Au2PtBa6 (P21/c) by ML-r²SCAN => imaginary part of the dielectric constant due to interband transitions at 1.5 eV 16
Ga2AsSb(001) with a La5Si3 overlayer by ML-r2SCAN with HSE06 band edges (remark: this method failed a lab check) => p-type barrier height 0.6 eV
P20H13ClO3 (P-1) by ML-r2SCAN+SOC => linear-in-k valence-band spin-splitting parameter 0.000 eV Å
RhBi2Be4Hf5C2 (P-4) by ML-r²SCAN => estimated electronic band gap Eg with SOC included 0.0 eV
Y2Te3 (Pbam) by ML-r2SCAN+rVV10 => electron DOS mass mde 0.7 m0
NiWP2 (P63/mmc) by ML-r²SCAN => figure of merit ρ0λ 22 ×10⁻¹⁶ Ω m²
Ga16Co3Hf4 (P4/mmm) by ML-r²SCAN => real part of the dielectric constant at a wavelength of 633 nm 3
Pt6Al2ZrY (I-4) by ML-r²SCAN => magnetization M 0.00 Bohr magnetons per atom
Mg2TeSe (R3m) by ML-r2SCAN+rVV10 => sound velocity vT (shear mode) 2.1 km/s
RuO2H (R3m) by ML-r2SCAN+U+rVV10 => electron DOS mass mde 4 m0
SnTi4Y4Na5O16F5 (P-1) by ML-r²SCAN => estimated slope of the minimum direct gap vs. ln(V/V0) -1.9 eV
InZnCuRh (F-43m) by ML-r²SCAN => imaginary part of the dielectric constant due to interband transitions at 0.75 eV 12